Estimated by a model fitted to DFT

wurtzite GaN (P63mc), F on N's site next to Re on Ga's site / ML-estimated hybrid DFT (HSE06) (remark: shallow levels aren't counted) / charge-state transition level (0/1-) referenced to the VBM 3.08 eV
disilicon dinitride oxide (Cmc2_1), Sn diffusing interstitially, orthorhombic, doubly positive / ML-hybrid DFT (HSE06) / migration barrier 0.93 eV